Machine-learning estimates, not calculations

crystal, symmetry, system, method, result
elemental silicon (Si), -, F interstitial adjacent to a Fe interstitial, estimated HSE, "pairing energy (neutral pair from neutral constituents, positive means attraction) 1.26 eV"
h-BN, P63/mmc, Mg on B's site next to a vacancy of B, ML-HSE, "pairing energy (Mg_B× + V_B× ⇌ (Mg_B-V_B)×, positive means attraction) 3.91 eV"
germanium (Ge), -, Pt substitutional adjacent to a S substitutional, estimated HSE, "pairing energy (Pt_Ge′ + S_Ge× ⇌ (Pt_Ge-S_Ge)′, positive means attraction) 1.25 eV"
wurtzite GaN, P63mc, Ni on Ga's site next to a vacancy of Ga, ML-predicted HSE, "pairing energy (Ni_Ga× + V_Ga× ⇌ (Ni_Ga-V_Ga)×, positive means attraction) 0.85 eV"
wurtzite ZnO, P63mc, O on Zn's site next to Ti on Zn's site, ML-estimated HSE, "pairing energy (O_Zn′ + Ti_Zn•• ⇌ (O_Zn-Ti_Zn)•, positive means attraction) 1.8 eV"
alpha-aluminum(III) oxide, No. 167, Ti-on-Al substitution adjacent to a Cr interstitial, ML-HSE, "pairing energy (neutral pair from neutral constituents, positive means attraction) 1.07 eV"
monoclinic HfO2, P21/c, Si on Hf's site next to interstitial Ni, ML-HSE, "pairing energy (Si_Hf′′ + Ni_i× ⇌ (Si_Hf-Ni_i)′′, positive means attraction) 1.42 eV"
alpha-quartz silicon(IV) oxide, No. 154, Na-on-Si substitution adjacent to a S-on-O substitution, ML-HSE, "pairing energy (neutral pair from neutral constituents, positive means attraction) 4.66 eV"
4H-carborundum, -, In-on-C substitution adjacent to a Te-on-C substitution, estimated HSE, "pairing energy (neutral pair from neutral constituents, positive means attraction) 1.38 eV"
indium gallium zinc oxide (InGaZnO4), No. 10, "Li-on-In substitution adjacent to a Zr-on-Zn substitution, ordered alloy phase", ML-HSE, "pairing energy (Li_In′′ + Zr_Zn•• ⇌ (Li_In-Zr_Zn)×, positive means attraction) 1.45 eV"
zinc-blende AlAs, F-43m, Sn on Al's site next to a vacancy of Al, ML-HSE, "pairing energy (p-type limit, EF = Ev, positive means attraction) 0.13 eV"
C, Fd-3m, As on C's site next to interstitial Ni, ML-estimated HSE, "pairing energy (neutral pair from neutral constituents, positive means attraction) 2.64 eV"
hafnium zirconate (HfZrO4), No. 7, "Ga-on-O substitution adjacent to a Ta-on-Hf substitution, ordered alloy phase", estimated HSE, "pairing energy (Ga_O••••• + Ta_Hf• ⇌ (Ga_O-Ta_Hf)••••••, positive means attraction) -0.33 eV"
wurtzite AlN, P63mc, vacancy of N next to interstitial Mn, estimated HSE, "pairing energy (neutral pair from neutral constituents, positive means attraction) 2.18 eV"
rutile germanium(IV) oxide, No. 136, H interstitial adjacent to a Na interstitial, surrogate HSE, "pairing energy (EF = Ev + Eg/2, positive means attraction) -0.17 eV"
β-gallium sesquioxide, No. 12, Ge-on-Ga substitution adjacent to a Na interstitial, ML-estimated HSE, "pairing energy (Ge_Ga• + Na_i• ⇌ (Ge_Ga-Na_i)••, positive means attraction) -0.37 eV"
zincblende GeSi, -, "N-on-Si substitution adjacent to a S-on-Ge substitution, ordered alloy phase", ML-estimated HSE, "pairing energy (N_Si′ + S_Ge× ⇌ (N_Si-S_Ge)′, positive means attraction) 1.79 eV"
magnesium monoxide (MgO), -, Ga-on-Mg substitution adjacent to a Sc-on-Mg substitution, ML-HSE, "pairing energy (Ga_Mg′ + Sc_Mg• ⇌ (Ga_Mg-Sc_Mg)×, positive means attraction) 0.68 eV"
rutile titanium(IV) oxide, -, Mo-on-Ti substitution adjacent to an Y-on-Ti substitution, ML-HSE, "pairing energy (Mo_Ti× + Y_Ti′ ⇌ (Mo_Ti-Y_Ti)′, positive means attraction) 0.04 eV"
gallium monophosphide (GaP), -, Zn-on-Ga substitution adjacent to a Li interstitial, estimated HSE, "pairing energy (Zn_Ga′ + Li_i• ⇌ (Zn_Ga-Li_i)×, positive means attraction) 0.51 eV"
cubic Sc2O3, Ia-3, Sr on Sc's site next to interstitial Ni, ML-HSE, "pairing energy (Sr_Sc′ + Ni_i• ⇌ (Sr_Sc-Ni_i)×, positive means attraction) 0.45 eV"
wurtzite beryllium monoxide, No. 186, F-on-O substitution adjacent to a La-on-Be substitution, estimated HSE, "pairing energy (F_O′′′ + La_Be′ ⇌ (F_O-La_Be)′′′′, positive means attraction) 3.18 eV"
2H-WSe2, P63/mmc, interstitial C next to interstitial F, estimated HSE, "pairing energy (neutral pair from neutral constituents, positive means attraction) 1.9 eV"
monoclinic zirconium(IV) oxide, -, zirconium divacancy, ML-predicted HSE, "pairing energy (V_Zr′ + V_Zr× ⇌ (V_Zr-V_Zr)′, positive means attraction) 1.31 eV"
cubic Y2O3, Ia-3, Zn on Y's site next to a vacancy of O, ML-predicted HSE, "pairing energy (neutral pair from neutral constituents, positive means attraction) 4.13 eV"